ML estimates (not calculations):

Cs3Fe5(PO4)6 [C2/c] by ML-r²SCAN+U -> effective hole mass 7.2 mₑ
C10H16N6O4Ir [P-1] by ML-r²SCAN+rVV10 -> effective hole mass 14.4 mₑ
Ba3Ta4O12F2 [R-3m] by ML-r2SCAN meta-GGA -> effective hole mass 3.06 mₑ
ordered CdTe0.75S0.25 [I-42m] by ML-r2SCAN meta-GGA -> effective hole mass 0.62 mₑ